orthorhombic Zn2CaO3 (No. 44) by ML-r2SCAN => highest polar longitudinal frequency 611 cm-1
monoclinic GaBa2LiS4 (No. 11) by ML-r2SCAN+rVV10 and r2SCAN => highest polar longitudinal frequency 451 cm-1
monoclinic GaBF5 (No. 15) by ML-r2SCAN+U and HSE06 => highest polar longitudinal frequency 1205 cm-1
orthorhombic MgB2C2 (No. 64) by ML-r2SCAN => highest polar longitudinal frequency 1333 cm-1
cubic Co2CaO4 (No. 227) by ML-PBEsol+U => highest polar longitudinal frequency 686 cm-1
trigonal BSiS3 (No. 162) by ML-r2SCAN and r2SCAN+rVV10 => highest polar longitudinal frequency 830 cm-1
monoclinic AgZnBTeSe2 (No. 13) by ML-r2SCAN and r2SCAN+rVV10 => highest polar longitudinal frequency 702 cm-1
tetragonal IrMgNaH6 (No. 129) by ML-r2SCAN => highest polar longitudinal frequency 2107 cm-1
monoclinic ZrMgLa2Se6 (No. 14) by ML-r2SCAN and HSE06 => highest polar longitudinal frequency 279 cm-1
monoclinic Sb2OS2 (No. 12) by ML-r2SCAN and r2SCAN+rVV10 => highest polar longitudinal frequency 652 cm-1
CsRbTa2As4O16 (C2) by ML-r2SCAN and HSE06 => highest polar longitudinal frequency 1009 cm-1
scheelite VErO4 by ML-r2SCAN => highest polar longitudinal frequency 913 cm-1
orthorhombic PbK3Cl5 (No. 62) by ML-r2SCAN and r2SCAN+rVV10 => highest polar longitudinal frequency 232 cm-1
triclinic HfGe2O2F8 (No. 2) by ML-r2SCAN+rVV10 and r2SCAN => highest polar longitudinal frequency 935 cm-1
CaNb2O(PO4)2 (Pnma) by ML-r2SCAN+U and HSE06 => highest polar longitudinal frequency 1212 cm-1
tetragonal AgYBaS3 (No. 115) by ML-r2SCAN => highest polar longitudinal frequency 308 cm-1
Na3InP2 (Ibam) by ML-r2SCAN+rVV10 and r2SCAN => highest polar longitudinal frequency 322 cm-1
monoclinic InZnLiSe3 (No. 8) by ML-r2SCAN+rVV10 and r2SCAN => highest polar longitudinal frequency 387 cm-1
monoclinic Al2CaSr2As4 (No. 12) by ML-r2SCAN+rVV10 and r2SCAN => highest polar longitudinal frequency 395 cm-1
monoclinic InCdLiSe3 (No. 8) by ML-r2SCAN and r2SCAN+rVV10 => highest polar longitudinal frequency 376 cm-1
monoclinic ordered Sb2Te1.5Se1.5 (No. 8) by ML-r2SCAN+rVV10 and r2SCAN => highest polar longitudinal frequency 189 cm-1
tetragonal Np2Rb3CsO8 (No. 139) by ML-r2SCAN+U and PBEsol+U => highest polar longitudinal frequency 741 cm-1
Sr2Mg3ZnTe3Se3 (R3m) by ML-r2SCAN+rVV10 and HSE06 => highest polar longitudinal frequency 313 cm-1
H6C4N2O5F2 (P-1) by ML-r2SCAN => highest polar longitudinal frequency 3599 cm-1